# Neural-network predictions for possibly hypothetical materials (not calculations)

ML-r2SCAN+rVV10 with HSE06 band edges gives P63/mmc NiSb(10-10) on Fm-3m SrTe(100) (remark: this method failed a lab check) an electron barrier of 1.44 eV.

ML-r2SCAN+rVV10 with HSE06 band edges predicts that V(110)/Ge(110) (remark: this method failed a lab check) has an electron barrier of 0.56 eV.

ML-r2SCAN+rVV10 with HSE06 band edges gives P63/mcm Nb5N6(10-10) on Pnma YF3(101) (remark: this method failed a lab check) an electron barrier of 2.81 eV.

ML-r2SCAN+rVV10 with HSE06 band edges predicts that Pm-3n Nb3Ge(110) on P4/nmm WO3(001) (remark: this method failed a lab check) has an electron barrier of -0.95 eV.

ML-r2SCAN+rVV10 with HSE06 band edges gives Pt₆Si₅(001)/SrMg₂Bi₂(0001) (remark: this method failed a lab check) an electron barrier of 0.62 eV.

ML-r2SCAN+rVV10 with HSE06 band edges gives ScTe(101̄0)/AlSb(110) (remark: this method failed a lab check) an electron barrier of 0.82 eV.

ML-r2SCAN+rVV10 with HSE06 band edges gives Ir(100)/SnSe(010) (Cmcm) (remark: this method failed a lab check) an electron barrier of 0.02 eV.

ML-r2SCAN+rVV10 with HSE06 band edges predicts that MgAg(111)/CaGa₄O₇(110) (remark: this method failed a lab check) has an electron barrier of 0.34 eV.

ML-r2SCAN+rVV10 with HSE06 band edges gives VN(100)/ThOTe(001) (remark: this method failed a lab check) an electron barrier of -0.35 eV.

ML-r2SCAN+rVV10 with HSE06 band edges predicts that I4/mmm HfH2(112) on P21/c NdCuS2(110) (remark: this method failed a lab check; 4f levels left out) has an electron barrier of 0.36 eV.

ML-r2SCAN+rVV10 with HSE06 band edges predicts that LaRh₂(110)/Er₂O₂Se(0001) (remark: this method failed a lab check; 4f levels left out) has an electron barrier of 1.38 eV.

ML-r2SCAN+rVV10 with HSE06 band edges gives tetragonal YSi₂(001)/PdS₂(001) (remark: this method failed a lab check) an electron barrier of 0.34 eV.

ML-r2SCAN+rVV10 with HSE06 band edges gives P4/mmm FePt(001) on Fm-3m SrO(100) (remark: this method failed a lab check) an electron barrier of 1.44 eV.

ML-r2SCAN+rVV10 with HSE06 band edges gives NiSb(101̄1)/LiF(100), coincidence cell 2 (remark: this method failed a lab check) an electron barrier of 5.40 eV.

ML-r2SCAN+rVV10 with HSE06 band edges gives Cs(110)/SiC(110) (F4̄3m) (remark: this method failed a lab check) an electron barrier of 0.44 eV.

ML-r2SCAN+rVV10 with HSE06 band edges gives β-W(111)/CaS(100) (remark: this method failed a lab check) an electron barrier of 0.57 eV.

ML-r2SCAN+rVV10 with HSE06 band edges predicts that Pa-3 PdSb2(100) on I41/amd TbPO4(110) (remark: this method failed a lab check; 4f levels left out) has an electron barrier of 3.84 eV.

ML-r2SCAN+rVV10 with HSE06 band edges predicts that HfGe₂(021)/BaZrO₃(110), coincidence cell 2 (remark: this method failed a lab check) has an electron barrier of 0.70 eV.

ML-r2SCAN+rVV10 with HSE06 band edges predicts that Nb₂GaC(0001)/LiCl(100) (remark: this method failed a lab check) has an electron barrier of 2.75 eV.

ML-r2SCAN+rVV10 with HSE06 band edges predicts that Nb₃B₂(100)/LaYO₃(100) (remark: this method failed a lab check) has an electron barrier of 2.19 eV.

ML-r2SCAN+rVV10 with HSE06 band edges predicts that P-3m1 Ti2O(01-11) on P63/m Si3N4(10-10) (remark: this method failed a lab check) has an electron barrier of 3.10 eV.

ML-r2SCAN+rVV10 with HSE06 band edges predicts that CaAg(010)/MgH₂(100) (remark: this method failed a lab check) has an electron barrier of 1.09 eV.

ML-r2SCAN+rVV10 with HSE06 band edges predicts that TiAl₃(112)/Ag₂SeO₄(001) (remark: this method failed a lab check) has an electron barrier of 0.10 eV.

ML-r2SCAN+rVV10 with HSE06 band edges predicts that cubic NbN(100)/NaHF₂(011̄2) (remark: this method failed a lab check) has an electron barrier of 1.52 eV.